Predictions of a model fitted to DFT for real and hypothetical materials.

When Hf(CO3)2 (hafnium carbonate) [P21/c] is calculated with ML-HSE06, the refractive index is 1.70.
When Zr3Hf3La8O24 (01-1) [P-1] is calculated with ML-r2SCAN, the estimated electronic band gap of the surface is 3.88 eV.
When CaSrGeO3 [P63cm] is calculated with ML-r²SCAN and HSE06, the largest longitudinal piezoelectric stress constant is 0.59 C m⁻².
When the (100) surface of Ba4Hf3O8(O2)2 [C2/m] is calculated with ML-r2SCAN, the estimated electronic band gap of the surface is 2.62 eV.
When TiHfSr2Te4O2 [P4mm] is calculated with ML-r2SCAN, the thin-film piezo coefficient e31f (max.) is 0.331 C m⁻².
We ran ML-r2SCAN on Ga3FeHf [P-43m] and found that its AU is 0.281.
We ran ML-r2SCAN on MnCo3Te4 [P-43m] and found that its product of resistivity and mean free path is 161 ×10⁻¹⁶ Ω m².
When WCdBa2O6 [Fm-3m] is calculated with ML-r2SCAN, the energy distance from the lowest conduction band to the next is 0.18 eV.
We ran ML-r2SCAN on PbBiLa4C [Pmmn] and found that its small-sphere absorption in water over the 400–700 nm range is 13.0 μm²/μm³.
When RhPdP [P4/nmm] is calculated with ML-r2SCAN, the interband contribution to ε2 at 1.25 eV is 24.4.
When AgAsS4 [P-1] (300 K) is calculated with ML-r2SCAN, the median free path of the heat carriers is 8.9 nm.
We ran ML-r²SCAN+rVV10 shifted to the HSE06 gap on SnAg2CaS4 [I222] and found that its refractive index at a wavelength of 589 nm is 2.68.
When ReTlKCl6 [Pm] is calculated with ML-r²SCAN+rVV10, the F_vib including zero-point energy at 1000 K is -464 meV/atom.
We ran ML-r²SCAN+rVV10 on GaSc2Na2K4As5 [Ibam] (300 K) and found that its κ_lat is 1.14 W m-1 K-1.
We ran ML-r2SCAN on IrZr2CaO8 [Cmmm] and found that its energy difference from the first conduction band to the next with the same spin is 0.13 eV.
When CsIrH2 [Cmcm] is calculated with ML-r²SCAN with spin–orbit coupling, the energy separation of the spin-split valence bands is 0.00 meV.
When LaPt2In2 [P4/nmm] is calculated with ML-r2SCAN, the resistivity × MFP along the best axis is 11.1 ×10⁻¹⁶ Ω m².
We ran ML-r²SCAN+rVV10 shifted to the HSE06 gap on RuCs3Te2 [R-3c] and found that its c-axis refractive index at 589 nm is 2.52.
We ran ML-r2SCAN on Ru3CuCa12O28 [P1] and found that its maximum local moment m_max is 0.88 μ_B.
We ran ML-r2SCAN on AgScMg4 [P4/mmm] and found that its L* value is 86.7.
We ran ML-r2SCAN on Hf3Sc2 [Cmcm] and found that its reflectivity at 650 nm is 52.7 %.
When HfTiO4 [I41/a] is calculated with ML-DD-r²SCANH with spin-orbit coupling, the lowest direct band-to-band transition energy minus band gap in DD-r2SCANH is 0.059 eV.
When Y4Mg3Cu12Ni [I4/m] is calculated with ML-r2SCAN, the interband contribution to ε2 at 1.5 eV is 19.9.
We ran ML-r2SCAN on Y3O2Se2 [C2/m] and found that its average acoustic velocity is 3.25 km/s.